formula & space group & method & static refractive index n(0) \\
\hline
Na2InLaF8 & Cmmm & ML-r2SCAN+U shifted to the HSE06 gap & 1.432 \\
orthorhombic NaLiFePO$_{4}$F & Pnma & ML-r2SCAN+U shifted to the HSE06 gap & 1.61 \\
Ca3La4Te8PbAu4S4 & P-1 & ML-r2SCAN+rVV10 shifted to the HSE06 gap & 3.10 \\
monoclinic Cr$_{4}$SrBa$_{7}$O$_{20}$ & C2/m & ML-r2SCAN shifted to the HSE06 gap & 2.04 \\
Sr16HfCdSb2O24 & R3 & ML-r2SCAN shifted to the HSE06 gap & 1.85 \\
ScInN2 & Pmc21 & ML-r2SCAN shifted to the HSE06 gap & 2.41 \\
Cs2PaI4Cl2 & C2/m & ML-r2SCAN+rVV10 shifted to the HSE06 gap & 1.82 \\
RbZrTe6H2RuCl14 & P-1 & ML-r2SCAN+rVV10 shifted to the HSE06 gap & 2.32 \\
orthorhombic AlCs$_{2}$HF$_{4}$ & Pnma & ML-r2SCAN shifted to the HSE06 gap & 1.473 \\
monoclinic Sr$_{2}$Li$_{3}$SbO$_{6}$ & C2/m & ML-r2SCAN shifted to the HSE06 gap & 1.77 \\
monoclinic Zn$_{2}$SeO$_{3}$Br$_{2}$ & P2$_{1}$/m & ML-r2SCAN+U+rVV10 shifted to the HSE06 gap & 1.85 \\
monoclinic IrCoNa$_{4}$O$_{6}$ & C2 & ML-r2SCAN+U shifted to the HSE06 gap & 2.36 \\
SrCu3Ti4O12 & Im-3 & ML-r2SCAN shifted to the HSE06 gap & 2.35 \\
LiBa2ReH6 & Fm-3m & ML-r2SCAN shifted to the HSE06 gap & 2.31 \\
hexagonal Ti$_{2}$Ba$_{2}$O$_{5}$ & P6$_{3}$cm & ML-r2SCAN+U shifted to the HSE06 gap & 2.39 \\
monoclinic Y$_{2}$GeF$_{8}$ & C2/m & ML-r2SCAN shifted to the HSE06 gap & 1.64 \\
triclinic AlAg$_{9}$S$_{6}$ & P1 & ML-r2SCAN shifted to the HSE06 gap & 2.78 \\
monoclinic TaYMg$_{2}$O$_{6}$ & Pc & ML-r2SCAN shifted to the HSE06 gap & 1.96 \\
Rb4NaCuO3 & C2/m & ML-r2SCAN+rVV10 shifted to the HSE06 gap & 1.77 \\
orthorhombic Li$_{2}$YNS$_{3}$ & Pmmn & ML-r2SCAN+rVV10 shifted to the HSE06 gap & 2.30 \\
triclinic C$_{10}$H$_{9}$ClHf$_{2}$O & P$\bar{1}$ & ML-r2SCAN+rVV10 shifted to the HSE06 gap & 1.94 \\
K2NdNpO6 & Fm-3m & ML-r2SCAN shifted to the HSE06 gap & 1.98 \\
tetragonal InCs$_{5}$Te$_{4}$ & I$\bar{4}$2m & ML-r2SCAN+rVV10 shifted to the HSE06 gap & 2.11 \\
triclinic Ge$_{20}$H$_{10}$Sc$_{2}$O$_{18}$ & P$\bar{1}$ & ML-r2SCAN+rVV10 shifted to the HSE06 gap & 2.20 \\